{"compound": "TiC (100) on top of Ba3P4 (010)", "method": "ML-r²SCAN+rVV10 with HSE06 band edges", "remark": "this method failed a lab check", "hole barrier [eV]": 0.38}